Values estimated by a neural network.

| Crystal | Space group | System | Functional | Remark | Result |
|---|---|---|---|---|---|
| RhZn–alumina interface | - | - | ML-r2SCAN | a learned potential made the glass; this method failed a lab check | EWF 4.12 eV |
| triclinic O6 Sr3 Te1 | P-1 | - | ML-HSE06 | - | predicted E_g 4.96 eV |
| nickel arsenide/AlGaN2(000-1) | - | - | ML-r2SCAN with HSE06 band edges | this method failed a lab check | electron Schottky barrier 2.30 eV |
| rhombohedral Ni3 O5 Si1 | R-3 | (11-23) surface plane | ML-BEEF-vdW, on RPBE's structures | - | ΔE_CO* (BEEF-vdW) -0.86 eV |
| glassy Te-S-Sb (20 at.% S and 13 at.% Sb, balance Te) | - | - | ML-r2SCAN+rVV10 | a learned potential made the glass | material density 5.31 g/cc |
| monoclinic Ni4 Pt2 W3 | C2/m | - | ML-r2SCAN | - | compression modulus 290 GPa |
| LaPt2/Cd2SeTe(001) | - | - | ML-r2SCAN | - | energy per unit interface area -0.20 J/m2 |
| trigonal Ba3 N4 O9 Si6 | P3 | - | ML-r2SCAN | - | total (electronic + ionic) dielectric constant 9.1 |
| Mo3Si on AlN(000-1) | - | - | ML-r2SCAN | - | energy per unit interface area 2.62 J/m2 |
| β-Ga1.75In0.25O3/β-Al1.25In0.25Ga0.5O3 interface (substrate: β-AlGaO3(001)) | - | - | an ML model of a dielectric-dependent hybrid + spin-orbit coupling | this method failed a lab check | valence band offset ΔE_v (positive if lower in β-Al1.25In0.25Ga0.5O3) 0.25 eV |
| germanium/Ge0.6875Si0.3125 interface (substrate: Si0.375Ge0.625(001)) | - | - | ML-HSE06 + spin-orbit coupling | this method failed a lab check | conduction band offset ΔE_c (positive if lower in Ge) -0.10 eV |
| triclinic Al1 Au3 O6 | P-1 | calculated at 300 K | ML-r2SCAN | - | κ_lat without phonon-isotope scattering 15.2 W/m·K |
| triclinic Cr31 Cu1 O48 | P1 | - | ML-r2SCANh | - | E_f -2.40 eV atom⁻¹ |
| glassy Se-Te-Ge-Sb (27 at.% Te, 22 at.% Ge and 20 at.% Sb, balance Se) | - | - | ML-r2SCAN+rVV10 | a learned potential made the glass | material density 5.23 g/cc |
| tetragonal O10 Ru4 Zn1 | P42/mnm | V_O^0, O-rich limit | ML-r2SCAN | - | defect formation enthalpy ΔH_f 3.04 eV |
| Sn2Ge2S5O17 | Pmc21 | - | ML-r2SCAN | without LO-TO splitting | highest-frequency Γ mode without LO–TO splitting 1219 cm^-1 |
| trigonal Cd1 O2 Sr1 | P3121 | - | ML-HSE06, on the structure from r2SCAN0 | - | HSE06 electronic dielectric constant 3.64 |
| monoclinic C1 Cs2 O4 Sb1 | Pc | - | ML-r2SCANh | without LO-TO splitting | highest-frequency Γ mode without LO–TO splitting 1556 cm^-1 |
| tetragonal As1 Ga1 O4 | I-42m | - | ML-HSE06 | - | high-frequency dielectric constant 2.64 |
| monoclinic Ir2 Na2 Pt1 S6 | C2/m | - | ML-r2SCAN | - | E_f -0.75 eV atom⁻¹ |
| hexagonal Ge1 Te1 | P63mc | Te_Ge | ML-r2SCAN+rVV10 with HSE06 band edges | further charges may be stable | (0/-1) charge transition level above the VBM 0.14 eV |
| 1L-BiOBr supported on yttrium(0001) | - | - | ML-r2SCAN+rVV10 | - | unrelaxed work of separation W_sep 1.71 J/m2 |
| rhombohedral La12 O29 Pb2 Sc6 | R-3 | - | ML-r2SCAN | - | r2SCAN high-frequency relative permittivity 4.59 |
| β-In0.25Ga1.75O3/β-Al0.75In0.5Ga0.75O3 on β-Al0.25Ga1.75O3(010) | - | - | an ML model of a dielectric-dependent hybrid + spin-orbit coupling | this method failed a lab check | valence band offset ΔE_v (positive if lower in β-Al0.75In0.5Ga0.75O3) -0.09 eV |